Estimates from a network trained on simulations for materials that may not exist (not simulated directly)

formula & space group & system & method & result \\
\hline
Ba2Sn3O8 & C2/m & at 300 K & ML-DFT-r2SCAN & mode-heat-capacity-weighted average anharmonic linewidth as a percentage of frequency 1.70 \\
orthorhombic ScSi(010)/rhombohedral GaF$_3$(11$\bar{2}$0) stack, coincidence cell 3 & - & - & ML-r2SCAN+rVV10 & shortest distance across the interface 1.94 Å \\
Al9AgGa2 & P4/mmm & - & ML-DFT-r2SCAN & resistivity–mean free path product (ρλ) 7.4 ×10⁻¹⁶ Ω m² \\
WRe$_3$B & Amm2, #38 & - & ML-DFT-r2SCAN & maximum on-site magnetic moment 0.372 μ_B \\
Nb5GaAl2 & P4/mbm & - & ML-DFT-r2SCAN & ρ$_{calc}$ 7.13 g/cm³ \\
Ba$_3$MgErO$_6$ & R$\bar{3}$c, #167 & - & ML-r2SCAN+U & vibrational free energy at 1000 K -326 meV per atom \\
SnGe$_3$Pb$_2$Se$_6$ & C2/m, #12 & - & ML-r2SCAN+rVV10 and r2SCAN & elastic stiffness constant C$_{33}$ 82 GPa \\
Ag2Ge2SbPdRh2 & P4/mmm & - & ML-DFT-r2SCAN & V/N 16.8 Å³/atom \\
Cu6ZnAl6 & Immm & - & ML-DFT-r2SCAN & ρ$_{calc}$ 5.72 g/cm³ \\
Y3Cu7Zn2 & R-3m & - & ML-DFT-r2SCAN & universal anisotropic index 0.160 \\
As$_3$In & Cmcm, #63 & - & ML-DFT-r2SCAN & R(550 nm) 51.7 % \\
Si4H8N2O2Te & P-1 & - & ML-r2SCAN+rVV10 & transverse wave speed c$_T$ 1.83 km s⁻¹ \\